crystal  space group  case  theory  remark  result
CoAlNOF6  C2/m  (10-1) surface  ML-r²SCAN+rVV10  -  surface energy 0.5 J/m²
Cs4Zn2PbGe  Amm2  Pb interstitial  ML-HSE  further charges may be stable  transition level above valence band (+1/0) 0.4 eV
solid solution of zirconium in rhodium at a temperature of 600 K  -  -  ML-r²SCAN  -  free energy of segregation to grain boundaries -0.6 eV
PbTiO3/Sr0.5Ba0.5TiO3 on AgTa0.25Sb0.75O3(001)  -  -  an ML model of a dielectric-dependent hybrid + SOC  this method failed a lab check  hole barrier from the first layer into the second 0.9 eV
bilayer MoCu2Se4  -  -  ML-r²SCAN+rVV10  this method failed a lab check  work of separation 0.32 J/m²
a-Te20Se80  -  -  ML-r²SCAN+rVV10  a learned potential made the glass  Young's modulus 14 GPa
Ba2InBi2F  P42/mcm  F on In's site, in the growth that favours it most  ML-r²SCAN+rVV10 with HSE06 band edges  further charges may be stable  formation energy with Fermi level in mid gap 1.6 eV
La3Ti/a-HfO2 stack, with 7 interfacial O atoms per nm²  -  -  ML-r²SCAN  a learned potential made the glass; this method failed a lab check  effective work function 3.3 eV
Zr6NbZn2W  C2/m  neutral vacancy on the W sublattice, μ_W at the W-rich limit  ML-r²SCAN  -  defect formation energy 1.8 eV
Gd5Si3 on α-Ga2O3(0001)  -  -  ML-r²SCAN  -  interface energy -4.8 J/m²
ScAg deposited on InAs (100)  -  -  ML-r²SCAN  -  interface energy -1.0 J/m²
CoPdP2O7  C2  (111) surface, from the bulk band edges  ML-r²SCAN+U  -  ionization potential 7.0 eV
LiGeTaO5  P21/c  -  ML-r²SCAN  -  electronic permittivity 3.7
amorphous Ga78Sn13Al9 oxide  -  -  ML-r²SCAN+rVV10  a learned potential made the glass  formation energy -2.1 eV/atom
Na6Mg6V5SbO24  P1  -  ML-GGA-PBEsol  -  bulk modulus 74 GPa
NiAl deposited on InAlAs2 (110)  -  -  ML-r²SCAN  -  interface energy 1.3 J/m²
Mg14ZnFeO16  P4/mmm  -  ML-r²SCAN+U and HSE06  -  electronic permittivity 3.1
CsBiWO6  Pmm2  -  ML-HSE  -  estimated band gap 2.3 eV
solid solution of indium in cobalt at a temperature of 550 K  -  -  ML-r²SCAN  -  free energy of segregation to grain boundaries -0.7 eV
VSCl  C2/m  -  ML-r²SCAN+rVV10  -  energy of formation -1.4 eV per atom
Rb2CsPaTe4  P2/m  -  ML-r²SCAN+rVV10  -  hole mass 1.2 m_e
a-Zr0.58Y0.31Hf0.11O1.165N0.453  -  -  ML-r²SCAN+rVV10  a learned potential made the glass  density 5.9 g/cm³
amorphous 74SrO-14TiO2-12SiO2 (mol%)  -  -  ML-r²SCAN+rVV10  a learned potential made the glass  density 4.2 g/cm³
CaCo2(GeO4)2  P-1  -  ML-r²SCAN+U  -  energy of formation -1.8 eV per atom
amorphous Si61Cu29B10 oxynitride with 22% N  -  -  ML-r²SCAN+rVV10  a learned potential made the glass  formation energy -2.1 eV/atom
AlSb (110)/BP (100) interface, lattice match 4  -  -  ML-r²SCAN+rVV10  this method failed a lab check  work of separation 1.6 J/m²
amorphous 55.4SiO2-20.5B2O3-24.1MgO (mol%)  -  -  ML-r²SCAN+rVV10  a learned potential made the glass  density 2.3 g/cm³
Sr8Hf3ZrTa4O24  P4/mmm  -  ML-r²SCAN+rVV10  -  shear modulus 94 GPa
amorphous 56GeO2-32SiO2-12ZrO2 (mol%)  -  -  ML-r²SCAN with HSE06's shift  a learned potential made the glass; this method failed a lab check  estimated Tauc gap 5.5 eV
PtTi3/a-ZrO2 stack  -  -  ML-r²SCAN  a learned potential made the glass  unrelaxed work of separation 4.2 J/m²
C2/c Ta2O5(100) on P-3m1 CaMg2As2(0001)  -  -  ML-r²SCAN+rVV10  this method failed a lab check  work of separation 0.9 J/m²
TlF3  F-43m  -  ML-r²SCAN  without LO-TO splitting  top optical phonon 451 cm⁻¹